Surrogate-model predictions

3C-SiC, As_Si-Cr_C complex
functional: estimated HSE06
remark: shallow levels aren't counted
energy of the +2/+1 transition above the valence band top: 0.86 eV

monoclinic HfO2 (P21/c), Li atom at an interstitial site beside Si on the Hf site
functional: estimated HSE06
complex binding energy with E_F at the host's own trapped hole's level: 0.3 eV